Pt(100) deposited on BaHI(001) was studied in ML-r2SCAN+rVV10 with HSE06 band edges (remark: this method failed a lab check), where its electron Schottky barrier equals 1.8 eV.

Within an ML model of a dielectric-dependent hybrid+SOC, the junction between CaSnO3 and La0.5Y0.5Ga0.25Sc0.75O3, coherently strained to (001)-oriented La0.5Bi0.5Al0.75Sc0.25O3 (remark: this method failed a lab check) is found to have a conduction band offset Ec(La0.5Y0.5Ga0.25Sc0.75O3) − Ec(CaSnO3) of 2.1 eV.